Machine-learning estimates, not calculations

formula; system; method; result
zinc-blende InP; Lu at a site normally held by In as a nearest neighbour of one O atom in place of a host P atom; ML-estimated HSE06; binding energy in the neutral charge state 0.57 eV
sphalerite (ZnS); B_Zn-Ti_Zn pair; ML-estimated HSE06; binding energy, neutral complex from neutral partners 0.59 eV